formula	symmetry	case	theory	remark	result
Sc2Ti5NbN8	I4/mmm	(001) surface	ML-RPBE	-	E_ads of OOH (RPBE) 2.4 eV
La4UMn2VCo2O17	Cc, monoclinic	-	ML-r2SCAN+U	-	ΔEf -2.9 eV per atom
Ge6C3As2(1 1 -2) surface	C2/m, monoclinic	-	ML-RPBE	-	E_ads of CO (RPBE) -0.6 eV
amorphous SiO2/HfO2 with a mixed-oxide dipole layer (75% Nd, 25% Dy)	-	-	ML-DFT-r2SCAN	a learned potential made the glass; this method failed a lab check; the HfO2 is largely crystalline	Vth change -0.54 V
amorphous Zr0.45Si0.37La0.18O1.91	-	-	ML-r2SCAN+rVV10	a learned potential made the glass	density 4.6 g/cc
Ni	Fm-3m, cubic	dilute limit of Hf doping	ML-DFT-r2SCAN	-	heat of solution with respect to the pure elemental solute -1.0 eV
InSbO3	Pnma	-	ML-PBE0	without LO-TO splitting	maximum zone-center phonon frequency (no LO-TO splitting) 671 cm^-1
SrMn4S8(0001) surface	R-3m, rhombohedral	-	ML-DFT-r2SCAN	-	workfunction 2.5 eV
Li2SrCrN3	Pbca, orthorhombic	-	ML-DFT-r2SCAN	-	K0 91 GPa
amorphous Fe0.85Mg0.1Nb0.05	-	-	ML-DFT-r2SCAN	a learned potential made the glass	formation energy E_f 0.1 eV per atom
LuSi/ZnO(000-1) interface	-	-	ML-r2SCAN with HSE06 band edges	this method failed a lab check	electron barrier height -0.1 eV
Mo2N on AlN(000-1)	-	-	ML-r2SCAN with HSE06 band edges	this method failed a lab check	electron barrier height 3.1 eV